crystal, space group, case, functional, remark, energy of formation for net charge 0 with the electron chemical potential at the VBM [eV]
Ga7 Ge1 O44 Po7 V7, P2/c, "Mo at the vanadium position (Mo_V), Δμ at the growth limit of lowest defect ΔH_f", ML-r2SCAN with HSE06 band edges, further charges may be stable, 0.38
As2 Mg1 Si1, I-42d, "La at the Mg position (LaMg), Δμ at the growth limit of lowest defect ΔH_f", ML-r2SCAN with HSE06 band edges, further charges may be stable, 2.83